Estimates for ideal, clean interfaces

P6/mmm HfB₂(112̄0) deposited on P6₃/mcm Ti₅Si₃(101̄0) by ML-estimated r²SCAN+rVV10 => W_sep 4.49 J m-2
I4̄ Ni₃P(101) deposited on I4₁/amd Sn(100) by ML-estimated r²SCAN+rVV10 => W_sep 2.27 J m-2
TiAl-terminated Ti₃AlN(001) with a Sc(0001) overlayer by ML-estimated r²SCAN+rVV10 (remark: this method has passed no lab check, and failed one on pairs that react) => W_sep 3.03 J m-2
Pnma Ca₂Si(100) deposited on R3̄m B(101̄1) by ML-estimated r²SCAN+rVV10 => W_sep 2.7 J m-2
Pm3̄m ScPt(110) deposited on Fm3̄m SrF₂(110) by ML-estimated r²SCAN+rVV10 (remark: this method failed a lab check: work of separation) => W_sep 0.78 J m-2
Pmmn Cu₃Al(100) deposited on P2₁/m ZrS₃(001) by ML-estimated r²SCAN+rVV10 (remark: this method failed a lab check: work of separation) => W_sep 0.83 J m-2
TaC(001) with a Cd(0001) overlayer by ML-estimated r²SCAN+rVV10 (remark: this method has passed no lab check, and failed one on pairs that react) => W_sep 1.13 J m-2
I4/mcm Mo₂B(001) deposited on I4̄2m Cu₂CdSnS₄(001) by ML-estimated r²SCAN+rVV10 (remark: this method failed a lab check: work of separation) => W_sep 3.19 J m-2